TiPdPtIn in F-43m, (110) surface
functional: ML-r²SCAN
work function φ: 4.4 eV

YHg₂Te₄ in R3̄m, rhombohedral, (022̄7) face
functional: ML-r²SCAN+rVV10
work function φ: 5.3 eV